Surrogate-model predictions

crystal	space group	system	theory	remark	result
Si-I	-	Ag_Si-Al_Si associate	ML-estimated hybrid DFT (HSE06)	-	binding energy (positive if they attract) (Ag_Si(+1) + Al_Si(-1) + h⁺ → Ag_Si–Al_Si(+1)) 1.32 eV
rock-salt MgO	-	Li_Mg-Sn_Mg associate	estimated hybrid DFT (HSE06)	shallow levels aren't counted	transition level above valence band (+1/-1) 4.95 eV
wurtzite BeO	-	C_Be-Cr_i associate	surrogate hybrid DFT (HSE06)	shallow levels aren't counted	transition level above valence band (+5/+4) 1.01 eV
c-BN	-	Hf_B-Nb_B associate	estimated hybrid DFT (HSE06)	-	binding energy (positive if they attract) (Fermi level at mid-gap) 0.04 eV
diamond-cubic Ge	Fd-3m, No. 227	B_Ge-Mn_i associate	estimated hybrid DFT (HSE06)	shallow levels aren't counted	transition level above valence band (+1/0) 0.47 eV
rhombohedral AlLaO3	R-3c, No. 167	diffusion of interstitial W, charge state +4	ML-estimated DFT (r2SCAN)	-	migration barrier 2.46 eV
α-quartz SiO2	-	Y_Si-V_Si associate	estimated hybrid DFT (HSE06)	shallow levels aren't counted	transition level above valence band (-2/-3) 6.2 eV
diamond-cubic C	Fd-3m, No. 227	diffusion of interstitial Cr, charge state 0	ML-hybrid DFT (HSE06)	-	migration barrier 2.71 eV
zinc-blende SiGe	F-43m	Au on Ge's site next to P on Si's site, an ordered alloy	ML-hybrid DFT (HSE06)	shallow levels aren't counted	transition level above valence band (0/-1) 0.67 eV
ZB GaAs	-	As_Ga-V_As associate	ML-hybrid DFT (HSE06)	-	binding energy (positive if they attract) (As_Ga(+1) + v_As(+1) → As_Ga–v_As(+2)) 0.97 eV
α-quartz GeO2	P3121, No. 152	Cd_Ge-Ta_Ge associate	ML-hybrid DFT (HSE06)	-	binding energy (positive if they attract) (between neutral defects) 4.44 eV
zircon-type ZrSiO4	-	In_Zr-W_Si associate	ML-hybrid DFT (HSE06)	-	binding energy (positive if they attract) (Fermi level at mid-gap) 0.79 eV
monoclinic ZrO2	P21/c, No. 14	F_i-Ni_i associate	surrogate hybrid DFT (HSE06)	shallow levels aren't counted	transition level above valence band (+3/+2) 0.65 eV
YOF	R-3m	Se migration by the interstitial mechanism, rhombohedral, charge +6	ML-predicted DFT (r2SCAN)	-	migration barrier 2.9 eV
cubic InP	F-43m, No. 216	Re_In-V_P associate	ML-predicted hybrid DFT (HSE06)	-	binding energy (positive if they attract) (between neutral defects) 1.15 eV
2H-MoS2	P63/mmc, No. 194	Zn_Mo-V_S associate	estimated hybrid DFT (HSE06)	-	binding energy (positive if they attract) (Zn_Mo(-1) + v_S(0) → Zn_Mo–v_S(-1)) 1.22 eV
α-SnO	P4/nmm	Cu on Sn's site next to Lu on Sn's site	estimated hybrid DFT (HSE06)	shallow levels aren't counted	transition level above valence band (0/-1) 0.37 eV
2H-WSe2	P63/mmc	P on W's site next to interstitial H	ML-estimated hybrid DFT (HSE06)	-	binding energy (positive if they attract) (P_W(-1) + H_i(+1) → P_W–H_i(0)) 1.06 eV
C-type Y2O3	-	Ti_Y-N_i associate	ML-estimated hybrid DFT (HSE06)	-	binding energy (positive if they attract) (Ti_Y(0) + N_i(-1) → Ti_Y–N_i(-1)) 1.18 eV
CuAu-type In0.5Ga0.5As	-	Fe_In-P_Ga associate, an ordered alloy	ML-predicted hybrid DFT (HSE06)	-	binding energy (positive if they attract) (between neutral defects) 0.62 eV
ZnGaInO4	P2/m, No. 10	Ba_Ga-In_i associate, an ordered alloy	estimated hybrid DFT (HSE06)	-	binding energy (positive if they attract) (between neutral defects) 2.67 eV
monoclinic HfO2	P21/c, No. 14	Hf-vacancy-assisted migration of Hf-site Fe, charge state -3	ML-DFT (r2SCAN)	-	migration barrier 3.06 eV
wurtzite AlN	-	Lu_Al-Sc_Al associate	ML-predicted hybrid DFT (HSE06)	-	binding energy (positive if they attract) (between neutral defects) -0.05 eV
HfSiO4	I41/amd	Re on Hf's site next to S on O's site	ML-hybrid DFT (HSE06)	shallow levels aren't counted	transition level above valence band (-2/-3) 6.4 eV